- InYTe2 in #10: ML-r2SCAN+rVV10 bulk modulus 27 GPa
- Hf12H10N2O2 in #4: ML-r2SCAN+rVV10 bulk modulus 173 GPa